Estimates from a network trained on simulations for materials that may not exist

Crystal & Symmetry & Case & Theory & E$_{mig}$ [eV] \\
\hline
hafnium tungsten gold oxide Hf$_{3}$WAu$_{6}$O$_{18}$ & Cm & O vacancy (V$_{O}$) diffusion, ion charge: -2, path: the easiest & ML-r2SCAN on a learned potential's paths & 1.1 \\
Ba$_{5}$As$_{3}$Cl & I4/mcm & interstitial Ba (Ba$_{i}$) diffusion, ion charge: 2, path: the easiest & ML-HSE06 on a learned potential's paths & 0.2 \\
calcium gallium arsenide CaGaAs & P6$_{3}$/mmc & interstitial Ca (Ca$_{i}$) diffusion, path: the easiest & ML-r2SCAN on a learned potential's paths & 0.8 \\
HfTiN2 & P4/mmm & N migration by the vacancy mechanism, path: the easiest & ML-r2SCAN on a learned potential's paths & 2.2 \\
calcium tantalum oxide Ca$_{3}$Ta$_{2}$O$_{8}$ & C2/c & interstitial Ca (Ca$_{i}$) diffusion, ion charge: 2, path: the easiest & ML-HSE06 on a learned potential's paths & 0.6 \\
silver vanadium sulfide Ag$_{3}$VS$_{4}$ & Pmn2$_{1}$ & Ag vacancy (Vac$_{Ag}$) diffusion, ion charge: 1, path: the easiest & ML-r2SCAN on a learned potential's paths & 0.2 \\
Al$_{9}$CuTeRh$_{2}$S$_{16}$ & I4mm & Te vacancy (V$_{Te}$) diffusion, ion charge: 2, path: the easiest & ML-HSE06 on a learned potential's paths & 2.0 \\
K2MgSiTe4 & I-42m & K vacancy (v_K) diffusion, ion charge: 1, path: the easiest & ML-HSE06 on a learned potential's paths & 0.6 \\
zinc indium gallium oxide Zn$_{4}$InGaO$_{7}$ & P6$_{3}$/mmc & Zn vacancy (V$_{Zn}$) diffusion, ion charge: 2, path: the easiest & ML-r2SCAN on a learned potential's paths & 1.2 \\
NiBaO2 & R-3m & Ni vacancy (v_Ni) diffusion, ion charge: 1, path: the easiest & ML-r2SCAN on a learned potential's paths & 1.9 \\
dysprosium molybdenum oxide Dy$_{5}$Mo$_{2}$O$_{12}$ & C2 & interstitial Dy (Dy$_{i}$) diffusion, ion charge: 3, path: the easiest & ML-r2SCAN+U on a learned potential's paths & 2.0 \\
Al2In2Te3Se3 & I41md & Te migration by the vacancy mechanism, charge: 2, path: the easiest & ML-HSE06 on a learned potential's paths & 1.1 \\
intermetallic Mo$_{2}$Bi$_{3}$ & C2/m & interstitial Bi (Bi$_{i}$) diffusion, path: the easiest & ML-r2SCAN+rVV10 on a learned potential's paths & 0.3 \\
magnesium zinc nitride MgZn$_{2}$N$_{2}$ & P$\bar{4}$m2 & N vacancy (V$_{N}$) diffusion, ion charge: -3, path: the easiest & ML-r2SCAN on a learned potential's paths & 1.6 \\
MgGeN$_{2}$ & Pna2$_{1}$ & Mg vacancy (V$_{Mg}$) diffusion, ion charge: 2, path: the easiest & ML-r2SCAN on a learned potential's paths & 0.8 \\
lithium aluminum selenide (LiAlSe2) & #122 & Li vacancy (v_Li) diffusion, ion charge: 1, path: the easiest & ML-r2SCAN on a learned potential's paths & 0.6 \\